{"formula": "MgSb2O6", "sg": "P-31m", "case": "at 300 K", "xc": "ML-r2SCAN meta-GGA", "lattice thermal diffusivity (D_lat) [mm²/s]": 4.8}
{"formula": "KAu3Se2", "sg": "No. 164", "case": "for T = 300 K", "xc": "ML-r²SCAN+rVV10", "lattice thermal diffusivity (D_lat) [mm²/s]": 0.309}
{"formula": "NaPrTe2", "sg": "No. 141", "case": "for T = 300 K", "xc": "ML-r²SCAN+rVV10", "lattice thermal diffusivity (D_lat) [mm²/s]": 1.86}
{"formula": "Ag3SbSe3", "sg": "R3c", "case": "at 300 K", "xc": "ML-r²SCAN+rVV10", "lattice thermal diffusivity (D_lat) [mm²/s]": 0.285}
{"formula": "K3SiTe3", "sg": "C2/m", "case": "at 300 K", "xc": "ML-r²SCAN+rVV10", "lattice thermal diffusivity (D_lat) [mm²/s]": 0.48}
{"formula": "IrPTe", "sg": "P213", "case": "at 300 K", "xc": "ML-r2SCAN meta-GGA", "lattice thermal diffusivity (D_lat) [mm²/s]": 18.0}
{"formula": "Nd2CuAlS5", "sg": "No. 36", "case": "for T = 300 K", "xc": "ML-r2SCAN meta-GGA", "lattice thermal diffusivity (D_lat) [mm²/s]": 1.00}
{"formula": "Ti2FeNiSb2", "sg": "No. 122", "case": "for T = 300 K", "xc": "ML-r2SCAN meta-GGA", "lattice thermal diffusivity (D_lat) [mm²/s]": 7.6}
{"formula": "Ba2Ti6O13", "sg": "No. 12", "case": "for T = 300 K", "xc": "ML-r²SCAN+U", "lattice thermal diffusivity (D_lat) [mm²/s]": 1.64}
{"formula": "NaFe(TeO4)2", "sg": "C2/m", "case": "at 300 K", "xc": "ML-r²SCAN+U", "lattice thermal diffusivity (D_lat) [mm²/s]": 1.55}
{"formula": "LiAc2BiO6", "sg": "No. 14", "case": "for T = 300 K", "xc": "ML-r2SCAN meta-GGA", "lattice thermal diffusivity (D_lat) [mm²/s]": 0.89}
{"formula": "Mg2CdWO6", "sg": "No. 4", "case": "for T = 300 K", "xc": "ML-r2SCAN meta-GGA", "lattice thermal diffusivity (D_lat) [mm²/s]": 1.24}